Properties predicted by machine learning (not calculations):

When LaTa2N4 (Cmcm) is calculated with ML-DFT (r2SCAN), the estimated energy band gap is 0.00 eV.
When Zr3P(301) surface (Pnma) is calculated with ML-DFT (r2SCAN), the surface formation energy is 1.92 J m-2.
We ran ML-DFT (r2SCAN) on MgNi3ZnAl (P-62m) and found that its modulus of rigidity (G) is 58 GPa.
We ran ML-r2SCAN+rVV10 with HSE06 band edges on a trigonal SnS2 (0001)/hexagonal ZnS (0001)B [4H polytype] stack, lattice match 2 and found that its ΔEv (SnS2 relative to ZnS) is -0.76 eV.
We ran ML-r2SCAN with HSE06 band edges on Pm on Dy's site in DyBi2O4I (P4/mmm) (remark: further charges may be stable; 4f levels left out) and found that its trap level Et − Ev (0/-) is 2.71 eV.
When L12 ThRh3 (100) covered by bcc Mo (100) is calculated with ML-r2SCAN+rVV10 (remark: this method failed a lab check), the interfacial work of separation is 5.54 J m-2.
When B2La3 (P-4c2) is calculated with ML-DFT (r2SCAN), the modulus of rigidity (G) is 18.3 GPa.
We ran ML-DFT (r2SCAN) on Cs3AuSn4 (P-1) and found that its r2SCAN electronic dielectric constant is 9.1.
When Mg3Be4Cd9S16 (C2/c) is calculated with ML-DFT (r2SCAN) (remark: without LO-TO splitting), the ω_max(Γ) is 557 cm^-1.
We ran ML-r2SCAN+rVV10 on amorphous Zn35Si27W20Ge18 oxide (remark: a learned potential made the glass) and found that its tensile modulus is 56 GPa.
When the (411) surface of RhBi8 (I4/mmm) is calculated with ML-DFT (r2SCAN), the surface formation energy is 0.30 J m-2.
We ran ML-DFT (r2SCAN) on Ca3SnTe(210) surface (Pm-3m) (from the bulk band edges) and found that its ionization potential (IP) is 3.06 eV.
We ran ML-r2SCAN+rVV10 with HSE06 band edges on a fluorite CaF2 (111)/tetragonal Cu2CdSiTe4 (001) stack and found that its ΔEv (CaF2 relative to Cu2CdSiTe4) is -5.35 eV.
We ran ML-DFT (r2SCAN) on W and Pd on each other's sites in Mo3Pd12W (P1) (charge: 0) and found that its energy cost of swapping two nearby atoms is 0.65 eV.
When LaGd3(BO3)4(11-1) surface (C2/c) (from the bulk band edges) is calculated with ML-DFT (r2SCAN), the ionization potential (IP) is 6.45 eV.
We ran ML-r2SCAN+rVV10 with HSE06 band edges on CuAu(101) on PbO(001) (litharge structure) and found that its Schottky barrier to the conduction band is 0.88 eV.